Machine-learning estimates for real and hypothetical materials (not calculations):

We ran ML-r2SCAN+rVV10 with HSE06 band edges on the PtSi(101)/NdOCl(001) interface (remark: this method failed a lab check; 4f levels left out) and found that its φBn is 2.60 eV.
When the Ba0.5Ca0.5Zr0.75Sn0.25O3/BiAlxY1−xO3 (x = 0.5) heterojunction, pseudomorphic on BiAl0.5Y0.5O3(001) is calculated with an ML model of a dielectric-dependent hybrid with spin–orbit coupling (remark: this method failed a lab check), the conduction band offset Ec(second layer) − Ec(first layer) is -1.27 eV.